Neural-network predictions for known or invented materials (not simulated directly):

We ran ML-r2SCAN on the (100) surface of BaMg4MnAs2N2 [Immm] and found that its estimated band gap at the surface is 0.39 eV.
We ran ML-r2SCAN on EuLa₁₂Sn₂MoO₂₄ [P1̄, triclinic] and found that its magnetic energy difference ΔE = E_other − EFM (lowest-energy other order) is -1 meV per magnetic atom.